Surrogate-model predictions

Au(001)/ZrSiO4(100) stack
functional: estimated r²SCAN+rVV10
remark: this method failed a lab check: a work of adhesion's change between two substrates
work of separation: 0.71 J/m²

Na(110)/Li-terminated LiAlO2(101) stack
functional: estimated r²SCAN+rVV10
remark: this method failed a lab check: a work of adhesion's change between two substrates
work of separation: 0.42 J/m²

Fm-3m RbBr(100) on Fd-3m MgIn2S4(100)
functional: estimated r²SCAN+rVV10
work of separation: 0.21 J/m²

P6222 NbSi2(0001) on P6/mmm YCu5(10-10)
functional: estimated r²SCAN+rVV10
work of separation: 3.23 J/m²